Learned estimates of DFT results for materials that may not exist (not calculations).

When rhombohedral BaNi3P7 (R-3m, No. 166) is calculated with ML-DFT-HSE06, the predicted E_gap is 0.00 eV. We ran ML-DFT-HSE06 on W on the Ta site in rhombohedral Li8TaV7O24 (R3, No. 146) (remark: further charges may be stable) and found that its (1+/0) level relative to the valence band maximum is 3.48 eV. We ran ML-HSE06+SOC on Si0.5Ge0.5/Ge0.96875Sn0.03125 on Ge(110) (remark: this method failed a lab check) and found that its valence band lineup (Si0.5Ge0.5 measured from Ge0.96875Sn0.03125) is -0.39 eV. When trigonal Sc20Ni2Sn3Au5O5 (P31m, No. 157) is calculated with ML-DFT-PBEsol, the electron-phonon resistivity at 300 K is 140 μΩ·cm. When MnRhNbO5 (P-4) is calculated with ML-r²SCAN+U, the modulus of elasticity in shear is 52 GPa. We ran ML-r²SCAN+rVV10 on orthorhombic Cs2CuAlP2 (Ibam, No. 72) and found that its electron effective mass is 0.41 mₑ. We ran ML-HSE06+SOC on GaAs0.5625Sb0.4375/In0.8125Al0.1875As on In0.75Al0.25As(001) (remark: this method failed a lab check) and found that its conduction band lineup (In0.8125Al0.1875As measured from GaAs0.5625Sb0.4375) is -0.24 eV. We ran ML-r²SCAN+rVV10 on tetragonal ThPo2 (I4, No. 79) (temperature: 300) and found that its average LTC at 300 K excluding isotope scattering, from r2SCAN Boltzmann transport calculations is 1.91 W m⁻¹ K⁻¹.